Surrogate-model predictions

Crystal & Symmetry & System & Theory & Remark & Result \\
\hline
monoclinic HfO2 & - & complex of a lanthanum atom occupying a hafnium site and an oxygen atom at an interstitial site & ML-HSE06 & - & charge-conserving binding energy for La_Hf(-1) + O_i(+2) → La_Hf–O_i(+1) 1.25 eV \\
bixbyite Sc2O3 & - & Mg at a Sc site next to an extra, interstitial Fe atom & surrogate HSE06 & shallow levels aren't counted & E_C − ε(+1/0) 2.79 eV \\
SiC & P63mc & migration of interstitial N, 4H, charge +2 & surrogate HSE06 & - & diffusion barrier 2.3 eV \\
ZnSe & F-43m & Nb hopping via vacancies, zinc-blende, on Zn's site, paired with a vacancy of Zn, charge +1 & surrogate r2SCAN & - & rate-limiting migration barrier 1.7 eV \\
wurtzite GaN & P63mc & first-neighbour pair formed by an interstitial Cr atom and one Zr atom in place of a host Ga atom & ML-HSE06 & shallow levels aren't counted & thermodynamic +3/+2 level above the valence band 1.1 eV \\
zinc-blende gallium arsenide & - & defect pair of vanadium in an interstitial position and Se at the As position & surrogate DFT-HSE06 & shallow levels aren't counted & (2+/+) charge transition level above the VBM 0.78 eV \\
cuprite Cu2O & - & Al on Cu's site next to Be on Cu's site & surrogate HSE06 & - & fixed-charge binding energy for Al_Cu(0) + Be_Cu(+1) → Al_Cu–Be_Cu(+1) 0.29 eV \\
β-Ga2O3 & - & 1NN complex of the Li_i defect with the H_i defect & ML-predicted HSE06 & shallow levels aren't counted & position of the +2/0 level above the VBM 4.06 eV \\
diamond cubic Si & - & complex of a single Co interstitial and one F atom in an interstitial position at nearest-neighbour separation & surrogate HSE06 & shallow levels aren't counted & transition level above valence band (+2/0) 0.26 eV \\
rutile GeO2 & - & single Ni interstitial next to an extra Ni atom between lattice sites & estimated HSE06 & - & complex binding energy with E_F at mid-gap -0.11 eV \\
AlN & - & Pd(i)(+1), wurtzite & surrogate HSE06 & - & migration barrier 1 eV \\
HfZrO4 & Pc & single Be atom replacing Hf as a nearest neighbour of substitutional S on the O site, an ordered alloy & ML-HSE06 & - & neutral-state association energy 4.36 eV \\
InGaZnO4 & P2/m & substitutional La on the Zn site immediately neighbouring N substituting for O, an ordered alloy & ML-HSE06 & - & pair binding energy at total charge +3 -0.49 eV \\
monoclinic ZrO2 & - & nearest-neighbour configuration of Sr on the Zr sublattice and Zn substituting for Zr & estimated HSE06 & shallow levels aren't counted & (0/-1) level measured from the valence band maximum 1.11 eV \\
cubic diamond (C) & - & substitutional Be on the C site with the Ga-on-C substitution as its nearest neighbour & estimated HSE06 & - & binding energy at E_F = the conduction band's bottom -3.06 eV \\
wurtzite ZnO & - & C_Zn-Sn_Zn complex & ML-estimated HSE06 & - & binding energy (Fermi level at the conduction band's bottom) 1.25 eV \\
hexagonal BN & - & F on the N sublattice in the first coordination shell of Nb on the B sublattice & estimated HSE06 & - & binding energy of the -1 complex 3.72 eV \\
CuAu-I ordered InGaAs2 & P-4m2 & complex of yttrium in place of one indium atom and a Cr_i interstitial, an ordered alloy & estimated HSE06 & - & binding energy, neutral complex from neutral partners 0.18 eV \\
bixbyite In2O3 & Ia-3 & Be replacing an In atom next to C at an O site & ML-predicted HSE06 & - & pair binding energy for a Fermi level at mid-gap 4.24 eV \\
low quartz (SiO2) & - & Hf_Si substitutional defect and substitutional P on the O site on neighbouring sites & ML-HSE06 & - & complex binding energy with E_F at the conduction band's bottom 0.41 eV \\
theta-Al2O3 & - & nearest-neighbor pair of a Zn atom occupying an Al site and a Br_O substitution & surrogate HSE06 & - & neutral-state association energy 6.55 eV \\
cubic Y2O3 & Ia-3 & Ge at a site normally held by Y next to C on the O sublattice & estimated HSE06 & shallow levels aren't counted & energy of the +7/+5 transition above the valence band top 1.35 eV \\
2H-WSe2 & P63/mmc & selenium replacing a tungsten atom beside magnesium substituting for tungsten & ML-predicted HSE06 & - & reaction energy gain for Mg_W(-1) + Se_W(0) → Mg_W–Se_W(-1) 0.62 eV \\
zinc-blende CdTe & - & complex of Be on the Cd site and a W_Cd substitution & ML-estimated HSE06 & shallow levels aren't counted & transition level above valence band (+1/0) 1.03 eV \\